{"compound": "YZr₃", "space_group": "Cmcm", "method": "ML-r²SCAN", "Drude plasma energy ħΩ_p [eV]": 2.9}
{"compound": "CrRu₂Os", "space_group": "P4/mmm", "method": "ML-r²SCAN", "modulus of rigidity (G) [GPa]": 172}
{"compound": "K₅RbGaF₉", "space_group": "I4/m", "method": "ML-r²SCAN", "me* [m0]": 0.6}
{"compound": "DyTi4Ni4Mo2Ir8", "space_group": "Pmn21", "method": "ML-r²SCAN, quasi-harmonic to first order", "r²SCAN orientation-averaged coefficient of linear thermal expansion at 300 K [10⁻⁶/K]": 8}
{"compound": "PrNi₂Ge₇Ir", "space_group": "Cm", "system": "(4 0 1̄) face", "method": "an ML model of the study of adsorption in HSE06 (starting from r²SCAN's structures)", "HSE06 adsorption energy of H [eV]": -0.3}
{"compound": "P", "space_group": "Cmce", "system": "isolated Sn impurity", "method": "ML-r²SCAN+rVV10", "heat of solution with respect to the pure elemental solute [eV]": 0.9}
{"compound": "amorphous InZnSiGaOx (In:Zn:Si:Ga = 73:12:10:5)", "method": "ML-r²SCAN+rVV10", "remark": "a learned potential made the glass", "mass per unit volume [g/cm^3]": 6.3}
{"compound": "amorphous yttrium gallium aluminum oxide (Ga/(Y+Ga+Al) = 0.27, Al/(Y+Ga+Al) = 0.06)", "method": "ML-r²SCAN", "remark": "a learned potential made the glass", "form. energy [eV atom⁻¹]": -3.2}